Approximate values from a learned model (not calculations).

compound; symmetry; method; predicted band gap [eV]
PON3F2; P-1; ML-DFT-HSE06; 6.24